Rough figures, taken from calculations and perturbed at random

Cl migration by the interstitial mechanism in WS2 in P63/mmc (bulk 2H, charge -1) was studied in approximate r2SCAN (remark: r2SCAN's barrier changed by -0.32 eV from the smaller supercell to the larger, so it may not be converged in the cell's size), where its Em in the (0 0 1) plane equals 1.07 eV.
V_C-mediated B_C diffusion in 3C-SiC (+1 charge state) was studied in approximate HSE06, where its ΔEm for 3D migration equals 5.23 eV.
Within approximate r2SCAN, Mn_i diffusion in polar orthorhombic HfO2 (neutral, unpaired electrons: 1) (remark: If the spin changes on the way, to 3 unpaired electrons, the barrier in r2SCAN could be as low as 1.61 eV; If the spin changes on the way, to 3 unpaired electrons, the barrier in HSE06 could be as low as 1.47 eV) is found to have a migration barrier along [0 0 1] of 2.38 eV.
Within approximate HSE06, V_Cd-mediated In_Cd diffusion in zinc-blende CdTe (-1 charge state) is found to have a ΔEm for 3D migration of 1.11 eV.
Sb_i diffusion in monoclinic ZrO2 (-1 charge state) was studied in approximate r2SCAN, where its Em in the (1 0 0) plane equals 1.17 eV.
F_i diffusion in rhombohedral LaAlO3 (+1 charge state) was studied in approximate r2SCAN (remark: r2SCAN's barrier changed by +0.34 eV from the smaller supercell to the larger, so it may not be converged in the cell's size; At the highest saddle the closed shell isn't the lowest electronic state), where its Em in the (0 0 1) plane equals 2.57 eV.
Within approximate HSE06, Pd_i diffusion in ordered zinc-blende Si0.5Ge0.5 (neutral) is found to have a ΔEm for 3D migration of 0.06 eV.
Within approximate HSE06, Ru_i diffusion in rhombohedral YOF (+1 charge state, unpaired electrons: 1) (remark: The lowest form's or the saddle's largest moves, in the smaller cell and then in HSE06, add up to over 0.8 Å, so HSE06's value is less sure) is found to have an Em in the (0 0 1) plane of 3.15 eV.
Be_i diffusion in rock-salt MgO (+2 charge state) was studied in approximate HSE06, where its ΔEm for 3D migration equals 2.34 eV.
Within approximate HSE06, Sb_i diffusion in zircon-type ZrSiO4 (+3 charge state) is found to have a migration barrier along [0 0 1] of 1.57 eV.
Br_i diffusion in rhombohedral LiTaO3 (-1 charge state) was studied in approximate r2SCAN (remark: In r2SCAN another form that isn't compact lies up to 0.5 eV below the one that the barrier counts from; The lowest form's or the saddle's largest moves, in the smaller cell and then in HSE06, add up to over 0.8 Å, so HSE06's value is less sure), where its ΔEm for 3D migration equals 1.31 eV.
Within approximate r2SCAN, Y migration by the vacancy mechanism in Sc2O3 in Ia-3 (bixbyite, on Sc's site, paired with a vacancy of Sc, charge -3) is found to have a migration barrier along [1 1 -1] of 2.88 eV.
Within approximate r2SCAN, C_i diffusion in fluorite-type CoSi2 (remark: The final single points moved r2SCAN's barrier by -0.31 eV, so it depends on the k-points, or on which electronic state a run finds; In r2SCAN a form with the displaced host atom further from the guest, or the host further rearranged, lies up to 0.5 eV below the lowest compact form) is found to have a migration barrier at least along [0 1 1] of 1.41 eV.
V_Al-mediated Mg_Al diffusion in zinc-blende AlAs (-4 charge state) was studied in approximate r2SCAN (remark: The guest and the vacancy have formal charges of one sign, so they may repel, and be kept together only by the definition; In r2SCAN a form with the empty site further from the guest, or the host further rearranged, lies up to 0.3 eV below the lowest compact form; The r2SCAN search in 216 sites also met a path whose top is at only about 1.5 eV), where its ΔEm for 3D migration equals 2.05 eV.
Within approximate r2SCAN, V_Si-mediated P_Si diffusion in C54 TiSi2 is found to have a migration barrier along [1 0 0] of 0.48 eV.
Within approximate HSE06, Sn_i diffusion in zinc-blende ZnTe (+2 charge state) is found to have a ΔEm for 3D migration of 0.92 eV.
Ga migration by the vacancy mechanism in Al2O3 in C2/m (θ-phase, on Al's site, paired with a vacancy of Al, charge -3) was studied in approximate r2SCAN, where its migration barrier along [0 1 0] equals 2.03 eV.